A fitted model's guesses for materials that may not exist (not first-principles results):

Task: estimate the ML-r²SCAN+rVV10 result for Al3Se4 in P-1 (remark: without LO-TO splitting).
Answer: highest zone-center phonon 433 cm-1

Task: estimate the ML-r²SCAN with HSE06 band edges result for VCoSi in contact with AlGaN2 (10-10) (remark: this method failed a lab check).
Answer: electron barrier 1.68 eV

Task: estimate the ML-r²SCAN result for WIr3 in contact with AlP (001).
Answer: interface energy 1.20 J/m²

Q: What does ML-r²SCAN give for TiMo4Pd in C2/m?
A: The plasma frequency is 4.31 eV.

Task: estimate the ML-r²SCAN+rVV10 result for Pb (100)/1L-GeS.
Answer: unrelaxed work of separation 0.42 J/m²

Q: What does ML-r²SCAN give for Ni3ZnNb2O9(10-11) surface in P-3m1?
A: The surface energy is 1.07 J/m2.

Task: estimate the ML-r²SCAN+rVV10 result for Zr3Se(141) surface in P42/n.
Answer: surface energy 1.70 J/m2

Task: estimate the ML model of a learned potential result for Si0.49Al0.38Ta0.13O1.037N0.559 glass.
Answer: density 3.65 g/cm³

Q: What does ML-GGA-PBEsol give for the (0001) surface of HfB2 in P6/mmm?
A: The work function is 4.53 eV.

Task: estimate the ML-r²SCAN+rVV10 result for Cs3ReO4(103) surface in I-42m.
Answer: ionization potential 2.10 eV

Task: estimate the ML-r²SCAN on a learned potential's paths result for Ba migration by the interstitial mechanism in Ba3In2O5Se in P4/mmm (charge: 2, path: the easiest).
Answer: migration barrier 0.40 eV

Q: What does ML-r²SCAN give for a neutral missing gallium atom (v_Ga) in GaNb4Te4S4 in F-43m (Ga-rich)?
A: The formation energy is 1.81 eV.

Task: estimate the ML model of the study of adsorption in HSE06 (starting from r²SCAN's structures) result for Ga7ScO12(101) surface in P-1.
Answer: adsorption energy of OH by HSE06 1.98 eV

Q: What does ML-r²SCAN+rVV10 give for Ca2SCl2 in P-3m1?
A: The formation energy is -2.68 eV/atom.

Q: What does ML-r²SCAN give for a neutral In vacancy in LiMg6In11Ge6 in R-3m (In-rich)?
A: The formation energy is 0.29 eV.

Q: What does ML-r²SCAN give for La2Sc4As3P in P-4m2?
A: The bulk modulus is 77 GPa.

Q: What does ML-HSE give for EuTiO3Br in Aea2?
A: The predicted band gap is 2.27 eV.

Q: What does ML-r²SCAN+rVV10 give for B83H12C5 glass (2.103 g/cm3) (remark: a learned potential made the glass)?
A: The formation energy is 0.20 eV/atom.

Q: What does ML-r²SCAN give for InW on a-HfO2, interfacial oxygen 4.5 nm⁻² (remark: a learned potential made the glass; this method failed a lab check)?
A: The effective work function is 4.42 eV.

Task: estimate the ML-r²SCAN with HSE06's shift result for Sn7Ge26Te3S64 glass (at.%) (remark: a learned potential made the glass; this method failed a lab check).
Answer: predicted Tauc gap 1.92 eV

Q: What does an ML model of the study of adsorption in HSE06+D4 (starting from r²SCAN's structures) give for CaYZn10In2Pd14(110) surface in Pmmm?
A: The adsorption energy of N by HSE06+D4 is 0.48 eV.

Task: estimate the ML-r²SCAN result for amorphous La78Ni22 (remark: a learned potential made the glass; the modulus is about 15% above a fully relaxed glass's).
Answer: Young's modulus 29.0 GPa

Task: estimate the ML-r²SCAN+rVV10 with HSE06 band edges result for Co(0001) on SrMoO4(112) (scheelite structure).
Answer: electron barrier 1.02 eV

Q: What does ML-r²SCAN with HSE06 band edges give for an oxygen-for-fluorine substitution (O_F) in YbRhF6 in Fm-3m (remark: further charges may be stable)?
A: The transition level above valence band (0/-1) is 2.88 eV.